Formula & Symmetry & Theory & Result \\
\hline
Zn₁₀In₁₅Si₆Te₄ & Cmcm & ML-r2SCAN, quasi-harmonic to first order & direction-averaged linear expansion coefficient αL(300 K) computed with the r2SCAN functional 14.6 10⁻⁶/K \\
La₂Ti₅Zn₂O₁₅ & Pc & ML-r2SCAN, quasi-harmonic to first order & direction-averaged linear expansion coefficient αL(300 K) computed with the r2SCAN functional 8.5 10⁻⁶/K \\
Ga₄B₆O₁₅ & R3 & ML-r2SCAN, quasi-harmonic to first order & direction-averaged linear expansion coefficient αL(300 K) computed with the r2SCAN functional 3.8 10⁻⁶/K \\
AlV₄InBi₂Sb₄ & P1̄ & ML-r2SCAN+rVV10, quasi-harmonic to first order & direction-averaged linear expansion coefficient αL(300 K) computed with the r2SCAN functional 12.1 10⁻⁶/K \\
ScTi₇Mn₈Cr₁₄Ru & F4̄3m & ML-r2SCAN & orientation-averaged linear expansion coefficient α(300 K) 11.0 10⁻⁶/K \\
Sm₆Y₆ThCo₃Ir₁₂ & R3 & ML-r2SCAN, quasi-harmonic to first order & direction-averaged linear expansion coefficient αL(300 K) computed with the r2SCAN functional 8.8 10⁻⁶/K \\
Y₆Ge₄SnTe & Cmcm & ML-r2SCAN, quasi-harmonic to first order & direction-averaged linear expansion coefficient αL(300 K) computed with the r2SCAN functional 12.6 10⁻⁶/K \\
LuBeCuP₄F & P1̄ & ML-r2SCAN+rVV10 & orientation-averaged linear expansion coefficient α(300 K) 8.3 10⁻⁶/K \\
Be₂Zn₁₀Ga₂O₁₅ & P4/ncc & ML-r2SCAN, quasi-harmonic to first order & direction-averaged linear expansion coefficient αL(300 K) computed with the r2SCAN functional 5.3 10⁻⁶/K \\
Mg₂Cd₃Se₅ & I4̄m2 & ML-r2SCAN+rVV10, quasi-harmonic to first order & direction-averaged linear expansion coefficient αL(300 K) computed with the r2SCAN functional 4.1 10⁻⁶/K \\
KSr2In4O9 & Amm2 & ML-r2SCAN, quasi-harmonic to first order & direction-averaged linear expansion coefficient αL(300 K) computed with the r2SCAN functional 11.3 10⁻⁶/K \\
Lu₃AuN & Pm3̄m & ML-r2SCAN, quasi-harmonic to first order & direction-averaged linear expansion coefficient αL(300 K) computed with the r2SCAN functional 9.1 10⁻⁶/K \\
SrLaGaO₄ & P2₁2₁2₁ & ML-r2SCAN, quasi-harmonic to first order & direction-averaged linear expansion coefficient αL(300 K) computed with the r2SCAN functional 10.3 10⁻⁶/K \\
K₂AcNpO₆ & P2₁/c & ML-r2SCAN, quasi-harmonic to first order & direction-averaged linear expansion coefficient αL(300 K) computed with the r2SCAN functional 11.9 10⁻⁶/K \\
Mn₂GaGe₅As₂ & Pmm2 & ML-r2SCAN, quasi-harmonic to first order & direction-averaged linear expansion coefficient αL(300 K) computed with the r2SCAN functional 10.0 10⁻⁶/K \\
willemite-type Zn₂GeO₄ & - & ML-r2SCAN & orientation-averaged linear expansion coefficient α(300 K) 1.1 10⁻⁶/K \\